Calculated results with some random noise added

[approximate HSE06] monoclinic HfO2, Lu_Hf-Ti_Hf complex: transition level for -1/-2 relative to the VBM = 3.68 eV